Estimates, from a fitted model

Columns: ML-estimated fundamental gap [eV]; ML-estimated bulk modulus B [GPa]; ML-estimated Debye temperature θ_D [K]; ML-estimated volume per atom [Å³]
PbTe0.9Se0.1 is 0.26 42.0 169 32.8
Hg3Se2IBr is 2.16 21.5 110 30.6
Al2Si6Hg3S18 is 3.02 34.1 250 22.9
Cd4SSe2O is 1.67 62 191 23.9
BiMgCsSe3 is 1.33 22.0 154 31.8
Zn0.9Ga0.02P0.1S0.98 is 2.98 71 335 19.79
Al2ZnBr8 is 5.41 10.4 130 32.5
Bi1.8Sb0.2Ga4O9 is 2.86 100 384 12.74
Pd0.1Pb1.9AuI7 is 1.15 15.6 98.6 38.8
Rb0.98Tl0.02SbTe2 is 0.54 20.4 145 37.6
Cd0.94Ca0.06Se is 1.92 52 178 28.1
DyCsP2S6 is 3.13 21.7 187 26.1
Gd3Te2Li1.8Na1.2O12 is 4.38 115 427 12.32
EuAgPS4 is 2.34 37.6 224 22.9
SnGaTe is 0.90 31.8 180 30.6
V6Ca4N12O is 1.35 109 505 12.99
Ce3Mg0.5Si0.98Ge0.02S7 is 2.40 65 297 23.0
Gd1.94Sm0.06O3 is 5.44 133 372 15.73
Se0.42Te0.58 is 0.89 18.5 154 30.2
Al1.22Ga0.78O3 is 6.75 220 776 9.19
Ca2B0.9Yb0.1N2Cl is 3.89 66 381 17.19
K0.27Rb0.73Br is 6.86 14.3 142 39.8
RbCo0.2Ni0.8Cl3 is 3.16 23.8 206 24.8
Li2ZnSe6Sn2 is 1.95 29.2 211 25.5